Output of a DFT surrogate for real and hypothetical materials:

| Formula | Functional | Remark | Effective work function [eV] |
|---|---|---|---|
| crystalline Re$_{3}$Cr gate electrode on amorphous ZrO$_{2}$ | ML-r2SCAN meta-GGA | a learned potential made the glass; this method failed a lab check | 4.20 |
| crystalline Mo3ScN4 on amorphous Al2O3 with 2 O/nm² between them | ML-r2SCAN meta-GGA | a learned potential made the glass; this method failed a lab check | 4.41 |
| AuTi on amorphous Al2O3 with 4.5 O/nm² between them | ML-r2SCAN meta-GGA | a learned potential made the glass; this method failed a lab check | 4.33 |
| Fe$_{3}$Mo gate electrode on amorphous ZrO$_{2}$ | ML-r2SCAN meta-GGA | a learned potential made the glass; this method failed a lab check | 4.22 |
| crystalline Re$_{3}$Zr gate electrode on amorphous SiO$_{2}$ | ML-r2SCAN meta-GGA | a learned potential made the glass; this method failed a lab check | 3.98 |
| crystalline YZrN$_{2}$ gate electrode on amorphous HfSiO$_{4}$ | ML-r2SCAN meta-GGA | a learned potential made the glass; this method failed a lab check | 3.62 |
| crystalline Zr3SrN4 on amorphous ZrO2 | ML-r2SCAN meta-GGA | a learned potential made the glass; this method failed a lab check | 3.45 |
| NiTl gate electrode on amorphous HfO$_{2}$ | ML-r2SCAN meta-GGA | a learned potential made the glass; this method failed a lab check | 3.94 |
| Sr$_{3}$In gate electrode on amorphous Al$_{2}$O$_{3}$ | ML-r2SCAN meta-GGA | a learned potential made the glass; this method failed a lab check | 3.23 |
| Co$_{3}$Ga gate electrode on amorphous HfO$_{2}$ | ML-r2SCAN meta-GGA | a learned potential made the glass; this method failed a lab check | 4.15 |
| crystalline Mo3Sn on amorphous Al2O3 with 2 O/nm² between them | ML-r2SCAN meta-GGA | a learned potential made the glass; this method failed a lab check | 4.40 |
| Ru3Ir on amorphous HfO2 with 7 O/nm² between them | ML-r2SCAN meta-GGA | a learned potential made the glass; this method failed a lab check | 5.60 |
| IrSr gate electrode on amorphous ZrO$_{2}$ | ML-r2SCAN meta-GGA | a learned potential made the glass; this method failed a lab check | 3.58 |
| crystalline VZnN$_{2}$ gate electrode on amorphous ZrO$_{2}$ | ML-r2SCAN meta-GGA | a learned potential made the glass; this method failed a lab check | 3.91 |
| Hf3Ru on amorphous HfO2 | ML-r2SCAN meta-GGA | a learned potential made the glass; this method failed a lab check | 3.49 |
| Ca3V on amorphous SiO2 | ML-r2SCAN meta-GGA | a learned potential made the glass; this method failed a lab check | 3.01 |